* CdMgSe2 (P-4m2), F_Se, in the growth that favours it most: ML-r2SCAN+rVV10 with HSE06 band edges (remark: further charges may be stable) formation energy with Fermi level in mid gap 1.23 eV
* In2Sr11N7 (I41/a): ML-r2SCAN+rVV10 energy of formation -0.76 eV/atom